Compound & Space group & System & Theory & Remark & Result \\
\hline
RbLaO$_2$(0001) grown on InN(10$\bar{1}$0) & - & - & ML-r2SCAN+rVV10 with HSE06 band edges & - & valence band discontinuity ΔE$_v$ (positive if higher in RbLaO$_2$) 0.66 eV \\
TaSi$_2$/c-BN(110) interface & - & - & ML-r2SCAN & - & interface energy E$_{int}$ 4.03 J/m2 \\
TaB(010) on top of Nb$_2$O$_5$(100) & - & - & ML-r2SCAN+rVV10 & this method failed a lab check & work per unit area to separate the interface into two free surfaces 3.50 J/m2 \\
C$_{16}$H$_{14}$N$_4$O$_3$S & #2 & migration of the carbon vacancy, ion charge: 2, path: the easiest & ML-r2SCAN on a learned potential's paths & - & migration energy 1.02 eV \\
Bi2 Ir9 Pd18 Rh26 Sn1 & #8 & - & ML-r2SCAN & - & G-modulus 102 GPa \\
In$_{0.1875}$Al$_{0.8125}$As$_{0.625}$Sb$_{0.375}$/InAlAs (In fraction 0.75) heterojunction, (110) orientation, at the in-plane lattice constant of InP & - & - & ML-HSE06 + SOC & this method failed a lab check & conduction band discontinuity ΔE$_c$ (positive if higher in In$_{0.75}$Al$_{0.25}$As) -0.71 eV \\
LiRa4Bi3O12 & Im-3m & - & ML-HSE06 & - & electronic contribution to the dielectric constant 4.53 \\
LiI3 & P42/mmc & - & ML-r2SCAN+rVV10 & - & electron effective mass m* 0.46 m_e \\
crystalline Au$_3$Ta on an Al$_2$O$_3$ substrate & - & - & ML-r2SCAN & a learned potential made the glass & unrelaxed work of separation 1.77 J/m2 \\
LuSi on AlP(001) & - & - & ML-r2SCAN with HSE06 band edges & this method failed a lab check & barrier height Φ$_{Bn}$ 0.36 eV \\
amorphous Ge5Se67S28 & - & - & ML-r2SCAN+rVV10 & a learned potential made the glass & Young's modulus E 10.8 GPa \\
BiSbTeS3 & Cmc21 & - & ML-r2SCAN and r2SCAN+rVV10 & - & static dielectric constant ε$_0$ 61.5 \\